Estimated by a model fitted to DFT

With surrogate r2SCAN+rVV10, we obtain for Pm-3m ZrIr3(110) on Fd-3m ZrMo2(110) a work of separation per unit area of 6.54 J/m^2.
With surrogate r2SCAN+rVV10, we obtain for Cu(111) on NaCl(110) (rock salt structure) (remark: this method failed a lab check: a work of adhesion's change between two substrates) an interface separation energy of 0.56 J/m^2.
Calculations on a film of silica (001) [I-42d] on magnesium bismuthate (100) [P4_2/mnm] with surrogate r2SCAN+rVV10 yield a work of separation per unit area of 2.19 J/m^2.
With surrogate r2SCAN+rVV10, we obtain for a film of niobium digermanide (0001) [P6_222] on SrGa4 (103) [I4/mmm] a work of separation per unit area of 1.98 J/m^2.
Calculations on Pm-3m NbIr3(110) on Pm-3m LaSn3(110) with surrogate r2SCAN+rVV10 yield a work of separation per unit area of 3.7 J/m^2.
With surrogate r2SCAN+rVV10, we obtain for a film of thulium oxysulfide (0001) [P-3m1] on calcium telluride (100) [Fm-3m] a work of separation per unit area of 0.6 J/m^2.
Calculations on a film of zirconia (111) [Fm-3m] on thorium dioxide (111) [Fm-3m] with surrogate r2SCAN+rVV10 yield a work of separation per unit area of 1.06 J/m^2.
Calculations on a film of tantalum (100) [Im-3m] on antimony telluride (0001) [R-3m] with surrogate r2SCAN+rVV10 (remark: this method failed a lab check: work of separation) yield a work of separation per unit area of 2.68 J/m^2.
Calculations on a film of FeNi3 (110) [Pm-3m] on Ta2Se (001) [P4/nmm] with surrogate r2SCAN+rVV10 yield a work of separation per unit area of 1.77 J/m^2.
With surrogate r2SCAN+rVV10, we obtain for Fdd2 Y3Ge5(011) on Pa-3 PtP2(100) (remark: this method failed a lab check: work of separation) a work of separation per unit area of 1.91 J/m^2.
Calculations on Fm-3m DyH2(111) on P63/mmc MoTe2(0001) with surrogate r2SCAN+rVV10 (remark: this method failed a lab check: work of separation) yield a work of separation per unit area of 0.97 J/m^2.
Calculations on Pnma TiSi(110) on I4/mmm TiGa3(101) with surrogate r2SCAN+rVV10 yield a work of separation per unit area of 2.87 J/m^2.